Estimates, from a fitted model

For each compound: ML-estimated melting point [K]; ML-estimated average volume per atom [Å³]; ML-estimated thermal conductivity [W/(m K)]
In₀.₈₃₇Ga₀.₀₉₃Se: 1100 27.8 2.0
K3PrBr6: 910 36.3 0.67
ZnRb₃Br₅: 790 35.7 0.65
CsBr3: 520 38.1 0.39
CeNa₈O₆: 1300 14.18 3.6
Se12Nb: 620 27.2 1.0
Mo₂Li₂O₇: 890 12.95 2.2
K₂As: 990 34.2 1.1
SrZnBr4: 810 31.3 0.66
Ag₂CsBr₃: 620 32.8 0.17
Ir2Cu: 1800 13.57 52
CrMoCdO₆: 1300 12.29 2.5
Sr₂In₂Co₃: 1100 23.0 1.8
Tl₂SnP₂S₆: 820 25.1 0.61
OS₄O₃: 290 19.49 4.3
VBa₂H₂BrNF₃: 1200 16.61 1.2
PRhO₃: 1100 12.83 11
Zn₃NaCl₇: 620 24.8 1.0
Ag₃TbCl₆: 740 24.4 0.32
LaZn6: 1200 17.77 25
LaGa2CoBr11: 620 31.4 0.65
Rb₂CsF₃: 980 24.1 1.0
Nd₂Rb₆SbCl₂F₁₅: 1000 20.1 0.79
SiTa3: 2600 16.65 13